Machine-learning estimates, not calculations

Crystal, Symmetry, System, Functional, Remark, Result
diamond, -, diffusing Ga interstitials [-1], estimated r2SCAN, -, kinetic barrier to long-range diffusion 4.3 eV
GaN, -, "interstitial F atom, q = +1, wurtzite", ML-estimated r2SCAN, -, long-range migration barrier 1.82 eV
wurtzite AlN, P63mc, first-neighbour pair formed by an extra Li atom between lattice sites and the Al interstitial, surrogate HSE06, shallow levels aren't counted, 0/-1 level relative to the VBM 5.57 eV
α-Al2O3, -, Hf on Al's site next to interstitial K, ML-predicted HSE06, -, charge-neutral pair binding energy 2.09 eV
beta-Ga2O3, C2/m, 1NN complex of Y at a site normally held by Ga with substitutional Mg on the Ga site, estimated HSE06, shallow levels aren't counted, thermodynamic +1/0 level above the valence band 0.53 eV
zinc-blende ZnS, -, interstitial Ru atom [0], estimated r2SCAN, -, kinetic barrier to long-range diffusion 0.96 eV
Si, Fd-3m, "Ag migration by the vacancy mechanism, diamond-cubic, on Si's site, paired with a vacancy of Si, charge 0", ML-predicted HSE06, -, diffusion barrier 1.46 eV
"hafnon, HfSiO4", -, I_O substitutional defect paired with the Si monovacancy at nearest-neighbour distance, surrogate HSE06, -, energy released by the reaction I_O(+1) + v_Si(-2) → I_O–v_Si(-1) 5.73 eV